Read every value below as a machine-learned estimate of what the stated method would give, not as a calculation or measurement. Some random noise has been added.

ML-predicted DFT-r2SCAN puts the segregation energy (energy change on moving the dopant from inside the semiconductor to its most stable interface site) for the Mg-on-Si substitution at the junction of WGe2 and Si(111) (remark: an idealized interface) at about -3.0 eV.
The ML-predicted DFT-r2SCAN prediction for the minimum segregation energy (interface minus semiconductor interior, at the most favourable site) of C on the Ge sublattice at the alpha-FeSi2/Ge(001) interface (remark: an idealized interface) is -1.3 eV.
The interfacial dopant segregation energy that ML-predicted DFT-r2SCAN assigns to Ga on a host lattice site at the plane of contact between Ti2AlC and SiGe(001) (remark: an idealized interface) is -0.98 eV.
Question: For substitutional Sn at the junction of Rh2Ge and Si(001) (remark: an idealized interface), what is the minimum segregation energy (interface minus semiconductor interior, at the most favourable site) in ML-predicted DFT-r2SCAN? Answer: -1.1 eV.
System: one As atom in place of a host Si atom where ScNi2Ga meets Si(001) (remark: an idealized interface); functional: ML-predicted DFT-r2SCAN; segregation energy: -0.5 eV.
Density functional theory with ML-predicted DFT-r2SCAN puts the dopant segregation energy (positive if the dopant prefers the semiconductor interior to every interface site) for an extra Ta atom between lattice sites in the interfacial region of Li (bcc)/SiGe(001) (remark: an idealized interface) at -2.1 eV.
The ML-predicted DFT-r2SCAN prediction for the dopant segregation energy of one F atom in an interstitial position where a-Nb0.9Ti0.1O2.45 meets SiGe(001) (remark: an idealized interface; a learned potential made the glass) is -1.3 eV.
The short answer is that the ML-predicted DFT-r2SCAN segregation energy (best interface site versus semiconductor bulk, negative values favour pile-up) for Zn substituting for Si sitting between the LaC2 film and the Si(001) surface (remark: an idealized interface) is -1.7 eV.
The ML-predicted DFT-r2SCAN functional places the dopant segregation energy (best interface site relative to the semiconductor interior, negative if the interface is preferred) for W at an interstitial site at the junction of CoSi2 (fluorite type) and Ge(001) (remark: an idealized interface) at -4.6 eV.
The predicted segregation energy for a single As atom replacing Si at the interface of Hf2Cu (relaxed from COD 1524980) on Si(110) (remark: an idealized interface), using ML-predicted DFT-r2SCAN, is -1.3 eV.
For reference, the ML-predicted DFT-r2SCAN interface segregation energy (lowest-energy interface site minus semiconductor bulk site) for an interstitial S atom at the buried interface of Ca (fcc)-covered Si(001) (remark: an idealized interface) is about -6.46 eV.
Modelling a single B atom replacing Ge at the interface of Ge(110) with an overlayer of TiNiGa (remark: an idealized interface) with ML-predicted DFT-r2SCAN, one finds that the segregation energy per dopant atom is about -1.1 eV.
Using ML-predicted DFT-r2SCAN, we find that the segregation energy (negative when the best interface site is more stable than a site inside the semiconductor) for S occupying one Ge site located at the Ge(111)/Sn boundary (remark: an idealized interface) is -2.1 eV.
